ML estimates for known or invented materials (not first-principles results):

[ML-HSE06 + SOC] GaAs/Al₀.₃₁₂₅Ga₀.₆₈₇₅As₀.₉₃₇₅Sb₀.₀₆₂₅ heterojunction on a (001) In₀.₉₃₇₅Ga₀.₀₆₂₅P substrate (remark: this method failed a lab check): conduction band offset of Al₀.₃₁₂₅Ga₀.₆₈₇₅As₀.₉₃₇₅Sb₀.₀₆₂₅ with respect to GaAs = 0.24 eV